Estimated by a model fitted to DFT

crystal  symmetry  case  theory  remark  result
α-Al2O3  R-3c  Na on Al's site next to interstitial H  estimated HSE06  -  binding energy (positive if they attract) (Na_Al(-2) + H_i(+1) → Na_Al–H_i(-1)) 1.58 eV
orthorhombic titanium disilicide (TiSi2)  Fddd, No. 70  vacancy-mediated Mo diffusion on the Si sublattice, C54  ML-estimated r2SCAN  -  migration barrier 1.92 eV
alpha-quartz silica  -  Na_i-Li_i pair  ML-HSE06  -  binding energy (positive if they attract) (Fermi level at the conduction band's bottom) 0.17 eV
zinc blende gallium antimonide  -  V_Sb-Re_Ga pair  surrogate HSE06  shallow levels aren't counted  transition level below conduction band (+1/0) 0.45 eV
SiC  P63mc  O migration by the interstitial mechanism, 4H, charge +2  ML-predicted HSE06  -  migration barrier 3.25 eV
diamond-cubic Ge  Fd-3m  Cl on Ge's site next to interstitial O  ML-HSE06  shallow levels aren't counted  transition level above valence band (0/-1) 0.73 eV
diamond cubic Si  Fd-3m  Au on Si's site next to K on Si's site  estimated HSE06  -  binding energy (positive if they attract) (Au_Si(-1) + K_Si(0) → Au_Si–K_Si(-1)) 2.24 eV
monoclinic hafnium oxide  P21/c, No. 14  O_Hf-Ba_Hf pair  surrogate HSE06  -  binding energy (positive if they attract) (Ba_Hf(0) + O_Hf(0) → Ba_Hf–O_Hf(0)) 2.25 eV
beta-silicon nitride  -  O_N-Lu_Si pair  ML-HSE06  -  binding energy (positive if they attract) (between neutral defects) 5.16 eV
cubic zinc sulfide (ZnS)  F-43m, No. 216  interstitial F diffusion, zinc-blende, charge state -1  ML-r2SCAN  -  migration barrier 1.24 eV
hexagonal germanium dioxide  -  Sb_Ge-La_Ge pair  ML-estimated HSE06  shallow levels aren't counted  transition level below conduction band (+2/+1) 4.66 eV
trigonal lanthanum oxide (La2O3)  P-3m1, No. 164  interstitial Si diffusion, hexagonal, charge state -2  ML-predicted HSE06  -  migration barrier 1.15 eV
InGaZnO4  P2/m  Ta on Zn's site next to a vacancy of O, an ordered alloy  surrogate HSE06  -  binding energy (positive if they attract) (between neutral defects) 0.21 eV
cubic gallium phosphide (GaP)  F-43m, No. 216  vacancy-mediated F diffusion on the P sublattice, zinc-blende, charge state -1  ML-HSE06  -  migration barrier 2.8 eV
monoclinic HZO (HfZrO4)  Pc, No. 7  interstitial Fe diffusion, ordered ferroelectric, charge state +4  surrogate HSE06  -  migration barrier 2.42 eV
rutile SnO2  P42/mnm  C on O's site next to Sr on Sn's site  surrogate HSE06  -  binding energy (positive if they attract) (between neutral defects) 5.71 eV
Si2N2O  Cmc21  Ge on Si's site next to Ti on Si's site  ML-HSE06  shallow levels aren't counted  transition level above valence band (0/-1) 4.38 eV
MgO  Fm-3m  Ti on Mg's site next to interstitial Cr  ML-HSE06  -  binding energy (positive if they attract) (between neutral defects) 0.85 eV
wurtzite GaN  P63mc  Na on Ga's site next to a vacancy of Ga  ML-HSE06  -  binding energy (positive if they attract) (Na_Ga(-2) + v_Ga(-2) → Na_Ga–v_Ga(-4)) -1.11 eV
cubic diamond (carbon)  -  N_i-Bi_C pair  surrogate HSE06  -  binding energy (positive if they attract) (Bi_C(-1) + N_i(-1) → Bi_C–N_i(-2)) 0.44 eV
orthorhombic yttrium fluoride (YF3)  Pnma, No. 62  interstitial Cu diffusion, orthorhombic, charge state +2  surrogate r2SCAN  -  migration barrier 1.56 eV
cubic yttrium oxide (Y2O3)  Ia-3, No. 206  interstitial Cl diffusion, bixbyite, charge state -1  surrogate HSE06  -  migration barrier 1.62 eV
ceria (CeO2)  Fm-3m  Mg on Ce's site next to Y on Ce's site  surrogate HSE06  shallow levels aren't counted  transition level above valence band (-1/-3) 1.37 eV
bixbyite indium oxide  Ia-3, No. 206  Sc_In-Ca_In pair  estimated HSE06  shallow levels aren't counted  transition level above valence band (0/-1) 0.89 eV